formula & space group & system & method & remark & result \\
\hline
glassy Al$_{22.3}$Si$_{16.9}$Y$_{2.1}$O$_{35.2}$N$_{23.5}$ & - & - & an ML model of a learned potential & - & density 3.0 g/cm³ \\
tetragonal Cu$_2$S(101)/cubic GaAs(111)B & - & - & ML-r2SCAN+rVV10 with HSE06 band edges & - & valence offset (film less substrate) -0.6 eV \\
Sr3Mg2ZnCd3P6 & Cm & Tb on Cd's site & ML-r2SCAN with HSE06 band edges & further charges may be stable; 4f levels left out & transition level above valence band (+1/0) 1.6 eV \\
Mg$_5$InAl$_9$Te$_{20}$ & P$\bar{1}$, No. 2 & - & ML-r2SCAN & - & electronic permittivity by r2SCAN 6.4 \\